# ML estimates for possibly hypothetical materials (not first-principles results)

Calculations on Li4YScTl2Cl12 (C2/c) with ML-r2SCAN+rVV10 yield a m$_{h}$ of 2.1 m0.
Calculations on As on Ge's site in Ge2TeSe (Pm) with ML-r2SCAN+rVV10 with HSE06 band edges (remark: further charges may be stable) yield a (+1/0) thermodynamic transition level above the valence band edge of 0.2 eV.
Calculations on the Li$_{3}$Zn$_{4}$NbSe$_{4}$S$_{4}$(001) surface (P$\bar{4}$, #81) with ML-r²SCAN yield a surface energy σ of 0.5 J m-2.
With ML-r²SCAN, we obtain for YPdGa (C2/m) a Drude plasma frequency of 4.0 eV.
With ML-r2SCAN+rVV10, we obtain for the Zr$_{5}$O$_{2}$(100) surface (C2/c, #15) a work function φ of 3.2 eV.
Calculations on amorphous Nb57Sn34Ba9 oxide with ML-r2SCAN+rVV10 (remark: a learned potential made the glass) yield a mass density of 5.2 g/cm3.
Calculations on Pt3Sn(111) on Sr-ended SrSnO3(010) (orthorhombic perovskite structure) with ML-r2SCAN+rVV10 with HSE06 band edges yield an n-type SBH of 0.9 eV.
Calculations on monolayer PtSe2 on Sb(0001) with ML-r2SCAN+rVV10 with HSE06 band edges (remark: this method failed a lab check) yield an n-type SBH of 0.4 eV.
Calculations on an YPt$_{3}$/InGaAs$_{2}$ (110) stack with ML-r2SCAN with HSE06 band edges (remark: this method failed a lab check) yield an n-type SBH of 0.0 eV.
With ML-RPBE, we obtain for the TaRh$_{2}$Al(110) surface (Fm$\bar{3}$m, #225) a DFT-RPBE CO adsorption energy of -1.6 eV.
With ML-HSE06, we obtain for the $\mathrm{C_{O}}$ defect in BaBiAsS$_{2}$O$_{7}$ (Cc, #9) (remark: further charges may be stable) a (0/-1) thermodynamic transition level above the valence band edge of 2.2 eV.
With ML-r²SCAN, we obtain for TaVRu (I4mm, #107) an enthalpy of formation of -0.3 eV/atom.
With ML-r2SCAN+rVV10, we obtain for amorphous Mg75In13Sn12 oxide (remark: a learned potential made the glass) a modulus of elasticity of 128 GPa.
With an ML model of a dielectric-dependent hybrid with spin–orbit coupling, we obtain for β-AlGaO3/β-Al1.5In0.5O3 on β-Al0.5In0.25Ga1.25O3(001) (remark: this method failed a lab check) an E$_{c}$(β-Al$_{1.5}$In$_{0.5}$O$_{3}$) - E$_{c}$(β-AlGaO$_{3}$) of 0.0 eV.
Calculations on Ge on N's site in InN (P63mc) with ML-HSE06 (remark: further charges may be stable) yield a (0/-1) thermodynamic transition level above the valence band edge of 0.9 eV.
Calculations on FeRh$_{9}$Ir$_{2}$ (P4/mmm, #123) with ML-r²SCAN yield a Drude plasma frequency of 5.0 eV.
Calculations on the LaIn$_{6}$(101) surface (Cmcm, #63) with ML-r²SCAN yield a work function φ of 3.9 eV.
With ML-r2SCAN with hybrid band edges, we obtain for a-Sc$_{0.7}$Mg$_{0.3}$O$_{1.35}$ deposited on InP (remark: a learned potential made the glass; this method failed a lab check) a ΔE$_{c}$ (barrier for electrons) of 2.6 eV.
With ML-r2SCAN+rVV10 with HSE06 band edges, we obtain for scheelite-structured CaWO$_{4}$ (001) with a RuAl (110) overlayer an n-type SBH of 1.4 eV.
With ML-r²SCAN, we obtain for a TaPd$_{3}$/Ga$_{2}$AsSb (001) stack an interfacial energy σ of 0.4 J m-2.
Calculations on the In$_{0.3125}$Ga$_{0.6875}$As$_{0.0625}$Sb$_{0.9375}$/In$_{0.625}$Al$_{0.1875}$Ga$_{0.1875}$As heterojunction, pseudomorphic on GaSb(001) with ML-HSE06 with spin–orbit coupling (remark: this method failed a lab check) yield an E$_{v}$(In$_{0.3125}$Ga$_{0.6875}$As$_{0.0625}$Sb$_{0.9375}$) - E$_{v}$(In$_{0.625}$Al$_{0.1875}$Ga$_{0.1875}$As) of 0.6 eV.
Calculations on Hf2CuGe4 (Cmcm) with ML-r²SCAN yield a Drude plasma frequency of 3.5 eV.
With ML-r²SCAN, we obtain for Zr$_{3}$CO$_{8}$ (P$\bar{4}$3m, #215) a static dielectric constant κ of 22.
Calculations on melt-quenched amorphous GaSiO$_{x}$N$_{y}$ (Ga:Si = 66:34, O:N = 89:11) with ML-r²SCAN (remark: a learned potential made the glass) yield a low-frequency dielectric constant of 9.
With ML-r2SCAN+rVV10, we obtain for Ag2InGaTe3Se (P1) (temperature: 300) a lattice contribution to the thermal conductivity at 300 K (directional average, single isotope per element, r2SCAN + BTE) of 1.0 W m-1 K-1.
With ML-HSE06, we obtain for Pu$_{2}$Nb$_{4}$SnTe$_{3}$O$_{18}$ (R3, #146) an electronic part of the relative permittivity (ε$_{el}$) of 4.9.
With ML-r2SCAN+rVV10, we obtain for Mo$_{2}$Se$_{3}$S (P$\bar{6}$m2, #187) (temperature: 300) a lattice contribution to the thermal conductivity at 300 K (directional average, single isotope per element, r2SCAN + BTE) of 48 W m-1 K-1.
With ML-DD-RSH-CAM, we obtain for the $\mathrm{B_{C}}$ defect in zinc tetracyanoplatinate (ZnPt(CN)$_{4}$) (P4$_{2}$/mcm, #132) (remark: further charges may be stable) a (+1/0) thermodynamic transition level above the valence band edge of 2.3 eV.
With ML-r2SCAN+rVV10, we obtain for Cs2PtSn2 (Cmcm) a m$_{h}$ of 0.8 m0.
Calculations on GaSnSe$_{2}$ (I4/mcm, #140) with ML-r2SCAN+rVV10 yield a compression modulus of 39 GPa.
With an ML model of the study of a defect (r2SCAN+rVV10, against HSE06's band edges, with one trapped carrier's self-interaction removed), we obtain for the $\mathrm{Se_{Cl}}$ defect in K$_{2}$PbSnIBrCl$_{4}$ (P$\bar{1}$, #2) (remark: further charges may be stable) an energy of formation of the defect with the Fermi energy at the gap centre, in the growth limit that favours it of 0.1 eV.
Calculations on the InAsP (12.5% P)/InAlAs (68.75% In) heterojunction, pseudomorphic on InP(001) with ML-HSE06 with spin–orbit coupling (remark: this method failed a lab check) yield an E$_{v}$(InAs$_{0.875}$P$_{0.125}$) - E$_{v}$(In$_{0.6875}$Al$_{0.3125}$As) of 0.2 eV.